Approximate values: calculated results with some random noise added.

The (1 0 0) in-plane migration barrier obtained with approximate HSE06 hybrid DFT for migration of the P interstitial in hafnium(IV) oxide (P21/c, monoclinic, singly negative) is about 0.86 eV.
Within the approximate r2SCAN meta-GGA approximation, the migration energy along [0 0 1] for migration of the Fe interstitial in hafnium(IV) silicate (I41/amd, zircon-type, net charge 0, unpaired electrons: 2) takes the value about 0.57 eV.
For a system consisting of O migration by the interstitial mechanism in Ge (Fd-3m, diamond-cubic, charge 0) (remark: At the highest saddle the closed shell isn't the lowest electronic state), the approximate HSE06 hybrid DFT 3D migration barrier is 1.85 eV.
For the 3D migration barrier of Ge migration by the vacancy mechanism in SiC (F-43m, 3C, on Si's site, paired with a vacancy of Si, charge 0, unpaired electrons: 2), approximate r2SCAN meta-GGA yields about 4.80 eV.
Checked the approximate HSE06 hybrid DFT 3D migration barrier for migration of the Al interstitial in germanium (Fd-3m, diamond-cubic, singly positive) and got about 0.91 eV.
The entry for migration of the Au interstitial in germanium (Fd-3m, diamond-cubic, singly positive) records the approximate r2SCAN meta-GGA 3D migration barrier as about 0.37 eV.
What does approximate r2SCAN meta-GGA give for the 3D migration barrier of migration of the Sn interstitial in red copper oxide (Pn-3m, cuprite, doubly positive)? about 1.1 eV.
Our approximate r2SCAN meta-GGA estimate of the (0 0 1) in-plane migration barrier for migration of the Sb interstitial in beryllium monoxide (P63mc, wurtzite, singly negative) is about 1.71 eV.
